the hexagonal BN(0001)/tetragonal BaCu2O2(001) interface was studied in ML-r2SCAN+rVV10 (remark: this method failed a lab check), where its work of interfacial separation equals 0.41 J/m2.